Compound, Symmetry, Method, Total DOS at the Fermi energy [per eV per atom]
Mo₃₅GaV₇Nb₂₈, Pmmm, ML-DFT-r2SCAN, 0.582